ML-r2SCAN+rVV10 with HSE06 band edges predicts that orthorhombic BaZnF4(010) contacted by cubic TbHg(100) (remark: this method failed a lab check; 4f levels left out) has an electron Schottky barrier of 0.43 eV.
ML-r2SCAN+rVV10 with HSE06 band edges gives cubic SrTiO3(110) contacted by tetragonal Ti5Si4(001) (remark: this method failed a lab check) an electron Schottky barrier of 0.12 eV.
ML-r2SCAN+rVV10 with HSE06 band edges predicts that trirutile-type Bi2MgO6(110) contacted by hexagonal NiSb(10-10) (remark: this method failed a lab check) has an electron Schottky barrier of -0.89 eV.
ML-r2SCAN+rVV10 with HSE06 band edges gives tetragonal HgCdTe2(001) [zincblende (100)] contacted by hexagonal C(0001) (remark: this method failed a lab check) an electron Schottky barrier of -0.04 eV.
ML-r2SCAN+rVV10 with HSE06 band edges predicts that cubic SiGe(110) contacted by cubic MgAg(100) (remark: this method failed a lab check) has an electron Schottky barrier of 0.81 eV.
ML-r2SCAN+rVV10 with HSE06 band edges predicts that Zn2Si(111) [Fm-3m] contacted by monoclinic NbSb2(10-1) (remark: this method failed a lab check) has an electron Schottky barrier of 0.68 eV.
ML-r2SCAN+rVV10 with HSE06 band edges predicts that hexagonal CdSe(11-20) contacted by hexagonal Pt2Ge(10-11) (remark: this method failed a lab check) has an electron Schottky barrier of 0.20 eV.
ML-r2SCAN+rVV10 with HSE06 band edges gives polar orthorhombic ZrO2(210) contacted by tetragonal NbAs(101), coincidence cell 2 (remark: this method failed a lab check) an electron Schottky barrier of 1.49 eV.
ML-r2SCAN+rVV10 with HSE06 band edges gives cubic GaP(110) contacted by body-centered cubic Nb(111) (remark: this method failed a lab check) an electron Schottky barrier of 1.24 eV.
ML-r2SCAN+rVV10 with HSE06 band edges gives B1 MgO(100) contacted by MAX-phase V2GaC(0001) (remark: this method failed a lab check) an electron Schottky barrier of 2.59 eV.
ML-r2SCAN+rVV10 with HSE06 band edges predicts that low-BaSi2O5(100) contacted by tetragonal TiAl3(001) (remark: this method failed a lab check) has an electron Schottky barrier of 1.31 eV.
ML-r2SCAN+rVV10 with HSE06 band edges gives rhombohedral InF3(10-14) contacted by cubic ScSe(100) (remark: this method failed a lab check) an electron Schottky barrier of 0.12 eV.
ML-r2SCAN+rVV10 with HSE06 band edges gives Fm-3m ScAs(100) on P-3m1 MgI2(0001) (remark: this method failed a lab check) an electron Schottky barrier of 1.47 eV.
ML-r2SCAN+rVV10 with HSE06 band edges predicts that cubic InAs(110) contacted by tetragonal NbAs(103) (remark: this method failed a lab check) has an electron Schottky barrier of -0.35 eV.
ML-r2SCAN+rVV10 with HSE06 band edges gives orthorhombic YCuS2(100) contacted by rhombohedral Ni3C(10-14) (remark: this method failed a lab check) an electron Schottky barrier of 1.06 eV.
ML-r2SCAN+rVV10 with HSE06 band edges gives trigonal La2O3(01-11) contacted by face-centered cubic Pt(110), coincidence cell 2 (remark: this method failed a lab check) an electron Schottky barrier of 2.90 eV.